Estimates from a network trained on simulations for known or invented materials

compound & space group & case & theory & result \\
\hline
Y2Mn7Al12 & P21/m & - & ML-DFT-r2SCAN & width of hyperbolic range 0.000 eV \\
Ga$_8$CoC$_5$ & R$\bar{3}$m, no. 166 & - & ML-DFT-r2SCAN & daylight through a 10 nm film 41.7 % \\
MnCo3Ga2 & P4/nmm & - & ML-DFT-r2SCAN & spin polarisation of current 15 % \\
Y$_2$Hf$_5$Sc$_6$Ti$_4$N$_{17}$ & P4mm, no. 99 & - & ML-DFT-r2SCAN & mean interband ε2 from 800 to 2500 nm 11.3 \\
Cr12Bi2Sb4N3 & P42/mnm & - & ML-DFT-r2SCAN & interband ε2 (1 eV) 27.2 \\
Ti2Ga10W4C5 & P63/mmc & neutral C vacancy & ML-DFT-r2SCAN & change of the net moment by a vacancy -0.002 μB \\
YNb2Ga & R-3m & - & ML-DFT-r2SCAN & interband ε2 (3 eV) 16.9 \\
Ac$_2$NiO$_4$(100) surface & P4$_2$/ncm, no. 138 & - & ML-r2SCAN+U & estimated gap at face 2.36 eV \\
Ca6SiSbAs & P-62m & - & ML-r2SCAN+rVV10 & transverse sound speed 2.98 km/s \\
La15Lu5Sc4Bi12Te4 & I4mm & - & ML-r2SCAN+rVV10 & interband ε2 (2 eV) 8.8 \\
Tm$_2$Fe$_2$Si$_2$Ge & C2/m, no. 12 & - & ML-DFT-r2SCAN & hydrostatic bulk modulus 103 GPa \\
TiVAgSn & P$\bar{3}$1m, no. 162 & - & ML-DFT-r2SCAN & resistivity times mean free path 29.1 ×10⁻¹⁶ Ω m² \\